About these data: all values are estimated by a machine-learned model of the named method and are neither calculated nor measured. Some random noise has been added.

Note that the ML-predicted HSE06 binding energy (cost of moving the two defects far apart, all species neutral) for the Zn interstitial as a nearest neighbour of a single Hf atom replacing Si in SiGe, ordered as zinc blende (the real alloy is random) is 2.22 eV.
[ML-predicted HSE06] The cluster binding energy (isolated neutral vacancy and dopants minus the neutral cluster) for a dopant-vacancy complex of composition S2SeV in silicon is 8.2 eV.
For the H_i defect bound to the Mg2V cluster in silicon, the interstitial detachment energy (cost of moving the added interstitial far from the cluster, all species neutral) expected from ML-predicted HSE06 is 1.83 eV.
The ML-predicted HSE06 binding energy (cost of moving the two defects far apart, all species neutral) for one W atom in an interstitial position in the first coordination shell of H on the Si sublattice in SiGe, ordered as zinc blende (the real alloy is random) is about 1.7 eV.
Our ML-predicted HSE06 estimate of the binding energy (separated minus paired, all defects neutral) for SiGe, ordered as zinc blende (the real alloy is random) containing substitutional O on the Ge site and one vanadium atom in an interstitial position as nearest neighbours is 2.52 eV.
